# ML estimates

According to ML-HSE06 + SOC, the Ge0.875Sn0.125/Si0.25Ge0.75 heterojunction grown on Si0.03Ge0.97(001) (remark: this method failed a lab check) has an electron barrier from the first layer into the second of 0.03 eV. At the ML-r2SCAN+rVV10 level, Ag3VTlZrS6 (P-1) shows a hole mass of 2.51 m_e. According to ML-r²SCAN, NaBrO3 (P6322) (temperature: 300) has a mean lattice thermal conductivity with one isotope of each element at 300 K by the Boltzmann equation in r2SCAN of 1.55 W/(m K). According to ML-r2SCAN+rVV10, K3Sb4Te8 (R-3m) has a bulk modulus of 27.6 GPa.